Machine-learning estimates, not calculations

Q: What does ML-estimated r2SCAN give for As(C) diffusing via V(C) in the -1 charge state in SiC (3C)?
A: The hopping barrier for long-range diffusion is 4.2 eV.

Task: estimate the ML-estimated HSE06 result for an extra Cr atom between lattice sites in the first coordination shell of the Ca-on-Ga substitution in wurtzite GaN.
Answer: binding energy (positive if they attract) (Ca_Ga(-1) + Cr_i(+2) → Ca_Ga–Cr_i(+1)) 1.5 eV

Task: estimate the estimated r2SCAN result for interstitial Co atoms, q = +1 in GeO2 (space group P3121) (α-quartz).
Answer: migration barrier 0.3 eV

Task: estimate the estimated HSE06 result for S hopping via vacancies in InP (space group F-43m) (zinc-blende, on P's site, paired with a vacancy of P, charge -2).
Answer: diffusion barrier 2.42 eV

Task: estimate the estimated HSE06 result for a single P atom replacing Si as a nearest neighbour of N occupying one Si site in zinc-blende SiGe (space group F-43m) (an ordered alloy).
Answer: binding energy with pair and constituents neutral 0.93 eV

Q: What does ML-predicted HSE06 give for F on O's site next to Sn on Mg's site in periclase (MgO) (remark: shallow levels aren't counted)?
A: The energy of the 0/-1 transition below the conduction band bottom is 0.44 eV.

Task: estimate the ML-predicted HSE06 result for a Cu_i interstitial beside a silver atom occupying an aluminum site in alpha-Al2O3 (remark: shallow levels aren't counted).
Answer: E_C − ε(+2/+1) 7.31 eV

Q: What does ML-estimated HSE06 give for an extra, interstitial hydrogen atom paired with an extra, interstitial nitrogen atom in rhombohedral LaAlO3?
A: The energy released by the reaction H_i(+1) + N_i(+3) → H_i–N_i(+4) is 0.05 eV.